ZnIn2Se4 (I-42m)
functional: ML-r2SCAN+SOC
spin splitting of the conduction band: 0.0 meV

Nb8Cu2O21 (C2/m)
functional: ML-r2SCAN+SOC
spin splitting of the conduction band: 0.0 meV

BiBaF7 (Pa-3)
functional: ML-r2SCAN+SOC
spin splitting of the conduction band: 0.0 meV

BiZrO4 (C2/m)
functional: ML-r2SCAN+SOC
spin splitting of the conduction band: 0.0 meV

yttrium monosilicate (Cmc21)
functional: ML-r2SCAN+SOC
spin splitting of the conduction band: 0.0 meV

Rb2AsCl5 (I4mm)
functional: ML-r2SCAN+SOC
spin splitting of the conduction band: 0.1 meV

AlCuCaS3 (P21/m)
functional: ML-r2SCAN+SOC
spin splitting of the conduction band: 0.0 meV

NaZn2AlTe4 (I-4)
functional: ML-r2SCAN+SOC
spin splitting of the conduction band: 0.0 meV

platinum dinitride (Pa-3)
functional: ML-r2SCAN+SOC
spin splitting of the conduction band: 0.0 meV

AgCe2LiP2O10 (P-1)
functional: ML-r2SCAN+SOC
spin splitting of the conduction band: 0.0 meV

MgBa2As2 (Cmc21)
functional: ML-r2SCAN+SOC
spin splitting of the conduction band: 0.0 meV

WZrK2O6 (P1)
functional: ML-r2SCAN+SOC
spin splitting of the conduction band: 8.5 meV

bismuthyl iodide (P3m1)
functional: ML-r2SCAN+SOC
spin splitting of the conduction band: 122.9 meV

BiZnSe2F (Ima2)
functional: ML-r2SCAN+SOC
spin splitting of the conduction band: 142.8 meV

HfRb2As2S6 (P-3)
functional: ML-r2SCAN+SOC
spin splitting of the conduction band: 0.0 meV

SrVBF10 (Pnma)
functional: ML-r2SCAN+SOC
spin splitting of the conduction band: 0.0 meV

CaAlH5 (Pbcm)
functional: ML-r2SCAN+SOC
spin splitting of the conduction band: 0.0 meV

PaLiGeO4 (Imma)
functional: ML-r2SCAN+SOC
spin splitting of the conduction band: 0.0 meV

Ba3Sc2S6 (I4/mmm)
functional: ML-r2SCAN+SOC
spin splitting of the conduction band: 0.0 meV

Fr3BO3 (P21/c)
functional: ML-r2SCAN+SOC
spin splitting of the conduction band: 0.0 meV

P4H13C6NO9 (P212121)
functional: ML-r2SCAN+SOC
spin splitting of the conduction band: 0.0 meV

Ga2MgTeO6 (C2/c)
functional: ML-r2SCAN+SOC
spin splitting of the conduction band: 0.0 meV

In2Te2S (C2/m)
functional: ML-r2SCAN+SOC
spin splitting of the conduction band: 0.0 meV

CsGeH (P21/m)
functional: ML-r2SCAN+SOC
spin splitting of the conduction band: 0.0 meV